Machine-learning estimates, not calculations

{"compound": "wurtzite AlN", "space_group": "P63mc", "system": "Fe on Al's site next to Zn on Al's site", "method": "estimated DFT-HSE06", "binding energy Eb (Fermi level at the valence band maximum, positive means attraction) [eV]": 0.03}